crystal & symmetry & case & theory & remark & formation energy ΔEf with the Fermi level at the center of the bandgap [eV] \\
\hline
CaBaGe & #62 & missing germanium atom, at the defect's most favorable μ limit & ML-r2SCAN with HSE06 band edges & further charges may be stable & 0.32 \\
Ho16Cd4S21O7 & P21 & P on S's site, in the growth that favours it most & ML-r2SCAN+rVV10 with HSE06 band edges & further charges may be stable & 1.44 \\
Al₃O₃P & #166 & phosphorus-on-aluminum antisite defect, at the defect's most favorable μ limit & ML-r2SCAN with HSE06 band edges & further charges may be stable & 3.46 \\
quicklime & #225 & substitutional fluorine impurity at the oxygen site, at the defect's most favorable μ limit & ML-r2SCAN with HSE06 band edges & further charges may be stable & -1.19 \\
AIS & #122 & interstitial hydrogen atom, at the defect's most favorable μ limit & ML-r2SCAN with HSE06 band edges & further charges may be stable & 1.02 \\
ReOH·H2O & Cmc21 & W on Re's site, in the growth that favours it most & ML-r2SCAN with HSE06 band edges & further charges may be stable & 1.82 \\
SrIn2O4 & Pnma & F on O's site, in the growth that favours it most & ML-r2SCAN with HSE06 band edges & further charges may be stable & -0.63 \\
cadmium metaniobate & #12 & missing cadmium atom, at the defect's most favorable μ limit & ML-r2SCAN with HSE06 band edges & further charges may be stable & 1.79 \\